1. Ca6Zn2Rh (space group P-3m1, trigonal), V_Zn^{0}, Zn-rich chemical potentials: ML-r2SCAN formation energy 0.74 eV
2. Os2VGe(111) (space group Fm-3m, cubic): ML-r2SCAN+rVV10 work function 4.85 eV
3. CsMgZn3P3 (space group P-1, triclinic): ML-r2SCAN estimated band gap 1.19 eV
4. Mo(110) on Ta2O5(111) (B-type pentoxide structure): ML-r2SCAN+rVV10 with HSE06 band edges electron barrier 0.82 eV
5. Pm-3m Sr3BiN(110) on Pbca HfO2(010): ML-r2SCAN+rVV10 with HSE06 band edges valence offset (film less substrate) 5.00 eV
6. amorphous Al68Si27Ge5 oxide: ML-r2SCAN with HSE06's shift (remark: a learned potential made the glass; this method failed a lab check) estimated Tauc gap 5.45 eV
7. monolayer MoSSe (Se side down) on Ta2Se: ML-r2SCAN+rVV10 with HSE06 band edges (remark: this method failed a lab check) electron barrier 0.41 eV
8. C19H16N2OSe (space group P1, triclinic): ML-r2SCAN+rVV10 bulk modulus 11.8 GPa
9. Sr9Li3In4Cu3O17 (space group Cc), O vacancy: ML-HSE06 (remark: further charges may be stable) transition level above valence band (+1/0) 1.06 eV
10. TaFe3Co2NiIr (space group P2/m, monoclinic): ML-r2SCAN plasma frequency 3.40 eV
11. Ca3La3Ag4 (space group Amm2, orthorhombic): ML-r2SCAN plasma frequency 2.25 eV
12. Ba2V6Fe2Cu8O27 (space group Pc): ML-r2SCAN+U estimated band gap 0.40 eV
13. Ti3PC2(10-10) (space group P6_3/mmc, hexagonal): an ML model of the study of adsorption in HSE06+D4 (starting from r2SCAN's structures) adsorption energy of H by HSE06+D4 -0.30 eV
14. LiMg3Pb2 (space group Pn-3m, cubic): ML-PBEsol resistivity at 300 K 35.9 μΩ cm
15. GaN (space group F-43m), C on N's site: ML-HSE06 (remark: further charges may be stable) transition level above valence band (0/-1) 0.97 eV
16. LaSc3Pd2Pt2Au2 (space group P-1), (010) surface: ML-r2SCAN surface energy 1.13 J/m2